Neural-network predictions for possibly hypothetical materials:

ML-r2SCAN+rVV10 predicts that Cu(100) on MoO$_3$(100) (remark: this method failed a lab check) has a separation work of 1.12 J/m². ML-r2SCAN+rVV10 predicts that SrCaPtAl in R3m has an unscreened plasma frequency of 4.09 eV.